GaBiSr₂Te₅ in Cmc2₁, orthorhombic
functional: ML-r²SCAN+rVV10
bulk elastic modulus: 34.0 GPa